Machine-learning estimates, not calculations

Pd(111) on Si3N4(10−10) (α-silicon nitride structure); ML-estimated r²SCAN+rVV10 (remark: this method failed its lab check); work of separation: 2.51 J/m²
face-centered cubic Au (111) on top of cubic Ba3SnO (111); ML-estimated r²SCAN+rVV10; work of separation: 2.08 J/m²